For comparison, Ag0.9Cs0.1Cl has an ML-estimated C_44 of 5.6 GPa.
For comparison, AgI0.25Br0.75 has an ML-estimated C_44 of 4.7 GPa.
For comparison, BeF has an ML-estimated C_44 of 18 GPa.
For comparison, La0.28Sc0.72 has an ML-estimated C_44 of 22 GPa.
For comparison, Ni2TmN2C has an ML-estimated C_44 of 59 GPa.